Machine-learning estimates, not calculations

film of NiGe(001) on TaB2(10-11) / ML-r2SCAN+rVV10 / work of separation: 2.19 J/m²
film of NaMgF3(001) on NdAlO3(10-14) / ML-r2SCAN+rVV10 / work of separation: 2.16 J/m²
film of tetragonal YSi2(101) on Ru5Si3(010) / ML-r2SCAN+rVV10 / work of separation: 3.66 J/m²
film of PrMg(111) on SrTl(111) / ML-r2SCAN+rVV10 / work of separation: 1.99 J/m²
film of LaRh(010) on Th(100) / ML-r2SCAN+rVV10 / work of separation: 2.04 J/m²
Hf(0001)/SiC(10−10) (4H structure) stack / ML-r2SCAN+rVV10 (remark: this method failed its lab check) / work of separation: 4.21 J/m²
film of Cu(100) on Ba2TiO4(10-1) / ML-r2SCAN+rVV10 (remark: this method failed a lab check: work of separation) / work of separation: 1.13 J/m²
P-62m Pd2Si(10-10) on P-3m1 MgCl2(0001) / ML-r2SCAN+rVV10 (remark: this method failed a lab check: work of separation) / work of separation: 0.36 J/m²
film of ScPdSb(100) on CdTe(110) / ML-r2SCAN+rVV10 / work of separation: 0.94 J/m²
Pb(111)/TiO2(110) (rutile structure) stack / ML-r2SCAN+rVV10 (remark: this method failed a lab check: a work of adhesion's change between two substrates) / work of separation: 0.73 J/m²
film of CoGe(100) on ZrSi2(001) / ML-r2SCAN+rVV10 / work of separation: 2.93 J/m²
I4/mmm WSi2(101) on P6322 Ni3N(11-21) / ML-r2SCAN+rVV10 / work of separation: 3.84 J/m²